Provenance: each value below was estimated by a machine-learned model emulating the named method, and none was calculated or measured. Some random noise has been added.

In ML-estimated HSE06, the binding energy (drop in energy from two distant neutral defects to one neutral pair) associated with θ-Al2O3 containing the Te_O substitutional defect and Si on the O sublattice as nearest neighbours is -0.1 eV.
We report the ML-estimated HSE06 defect binding energy (pair and separate parts all uncharged, positive means bound) for the La vacancy in the first coordination shell of Si substituting for O in LaAlO3 (R-3c) as 6.3 eV.
If ML-estimated HSE06 is used for a single Ta interstitial with Au at an interstitial site as its nearest neighbour in SrTiO3 (I4/mcm), the resulting neutral-pair binding energy (positive when the pair is more stable than its separate neutral parts) is 2.0 eV.
Based on ML-estimated HSE06, the pair binding energy for interstitial N in the first coordination shell of substitutional Sb on the In site in zinc-blende InP (remark: all defects neutral) is estimated at 1.7 eV.
The value we adopt for the ML-estimated HSE06 binding energy (cost of moving the two defects far apart, all species neutral) of the 1NN complex of Mn at an interstitial site with the P-on-O substitution in bixbyite Sc2O3 is 3.3 eV.
